| Compound | Functional | Remark | avg. bond length [angstrom] |
|---|---|---|---|
| amorphous Si67Ni17Ge16 oxide | ML-r²SCAN+rVV10 | a learned potential made the glass | 1.694 |
| amorphous Si62P38 oxide | ML-r²SCAN+rVV10 | a learned potential made the glass | 1.595 |